Estimated by a model fitted to DFT

## cubic TiRu(100)/tetragonal AgAlSe2(101)
ML-predicted r2SCAN+rVV10 results
remark: this method failed a lab check: work of separation
ideal work of separation: 2.5 J/m^2

## monoclinic MgWO4(010)/SiO2(100) [I-42d]
ML-predicted r2SCAN+rVV10 results
ideal work of separation: 1.4 J/m^2